# Machine-learning estimates for known or invented materials (not calculations)

ML-r2SCAN with HSE06's shift predicts that amorphous Ge44Te21S24Se11 (remark: a learned potential made the glass; this method failed a lab check) has an estimated band gap energy by the Tauc method of 0.8 eV.